Approximate values from a learned model for real and hypothetical materials (not simulated directly).

We ran ML-r2SCAN on Ca3SrTa2S9 in P-3m1 (at 300 K) and found that its coherences' conductivity κC as a percentage of total lattice thermal conductivity is 23.
We ran ML-r2SCAN+U on Mn₂OF₅ in P1 (T = 300 K) and found that its coherences' conductivity κC as a percentage of total lattice thermal conductivity is 10.
When CdGa₂S₄ (cadmium thiogallate) in I-4 (T = 300 K) is calculated with ML-r2SCAN, the coherences' conductivity κC as a percentage of total lattice thermal conductivity is 1.
We ran ML-r2SCAN+U on BaRaCoBiO5 in P1 (at 300 K) and found that its coherences' conductivity κC as a percentage of total lattice thermal conductivity is 26.
We ran ML-r2SCAN on CaAl2O4 in Pnma (at 300 K) and found that its coherences' conductivity κC as a percentage of total lattice thermal conductivity is 6.
When HfMnF₆ in R-3 (T = 300 K) is calculated with ML-r2SCAN+U, the coherences' conductivity κC as a percentage of total lattice thermal conductivity is 23.
We ran ML-r2SCAN+U on MnGa2SbAl6 in C2/c (at 300 K) and found that its coherences' conductivity κC as a percentage of total lattice thermal conductivity is 13.
We ran ML-r2SCAN+rVV10 on Mg₈Te₂Se₃S₃ in Pn-3m (T = 300 K) and found that its coherences' conductivity κC as a percentage of total lattice thermal conductivity is 13.
When Zn2CoBr2Cl4 in P1 (at 300 K) is calculated with ML-r2SCAN+U+rVV10, the coherences' conductivity κC as a percentage of total lattice thermal conductivity is 9.
We ran ML-r2SCAN on Sr2RuSiN4 in P-4 (at 300 K) and found that its coherences' conductivity κC as a percentage of total lattice thermal conductivity is 6.
We ran ML-r2SCAN on CdHo₂O₄ in C2/m (T = 300 K) and found that its coherences' conductivity κC as a percentage of total lattice thermal conductivity is 8.
When Ni₂LiAs₃O₁₀ in P2₁/m (T = 300 K) is calculated with ML-r2SCAN+U, the coherences' conductivity κC as a percentage of total lattice thermal conductivity is 10.
We ran ML-r2SCAN+rVV10 on Sn₃Mg₄CaSe₈ in P-4m2 (T = 300 K) and found that its coherences' conductivity κC as a percentage of total lattice thermal conductivity is 16.
We ran ML-r2SCAN on LaSr₂O₃F in R3 (T = 300 K) and found that its coherences' conductivity κC as a percentage of total lattice thermal conductivity is 9.
We ran ML-r2SCAN on Sr₃MgO₄ in Cm (T = 300 K) and found that its coherences' conductivity κC as a percentage of total lattice thermal conductivity is 7.
We ran ML-r2SCAN on Pd₂Cu₇Mg₆S₃O₂₆ in C2 (T = 300 K) and found that its coherences' conductivity κC as a percentage of total lattice thermal conductivity is 13.